According to ML-r2SCAN+rVV10, ZnTe(110) grown on LuPO4(100) has an interfacial dipole energy of 0.10 eV.